Approximate values from a learned model (not simulated directly):

Compound, Space group, Theory, c_V(298 K) [J g⁻¹ K⁻¹]
rhodium hafnium tantalum oxide (RhHfTaO6), #102, ML-r2SCAN, 0.301
silver barium indium selenide (AgBa2InSe4), #8, ML-r2SCAN+rVV10, 0.238
calcium zinc nitride (Ca2ZnN2), #14, ML-r2SCAN, 0.595
HfTiO4, P-1, ML-r2SCAN, 0.379
Ca2Cr3Ni21OsO30, #2, ML-r2SCAN+U, 0.517
BaCu2Al intermetallic, #225, ML-r2SCAN, 0.329
InFeS2, Pbcm, ML-r2SCAN, 0.394
Te2SO6, #18, ML-r2SCAN+rVV10, 0.423